Estimates from a network trained on simulations for known or invented materials

Gd₂HfN₃ (C2/m) | ML-r2SCAN meta-GGA | shear elastic modulus: 141 GPa
Au₂NiMnO₆ (P2₁/c) | ML-r2SCAN+U | shear elastic modulus: 76 GPa
Ba₂Ti₃Mn₄FeO₁₄ (C2/c) | ML-r2SCAN+U | shear elastic modulus: 54 GPa
ScZnFe2N2 (P4/nmm) | ML-r2SCAN meta-GGA | shear elastic modulus: 86 GPa
Ba₇GeAs₂C₂O₁₈ (C2/m) | ML-r2SCAN meta-GGA | shear elastic modulus: 30.3 GPa
SrIrGa₃ (I4mm) | ML-r2SCAN meta-GGA | shear elastic modulus: 29.1 GPa
Y₄AgGa₁₂ (Im3̄m) | ML-r2SCAN meta-GGA | shear elastic modulus: 43.5 GPa
Ti₂NiB₃ (P3̄m1) | ML-r2SCAN meta-GGA | shear elastic modulus: 159 GPa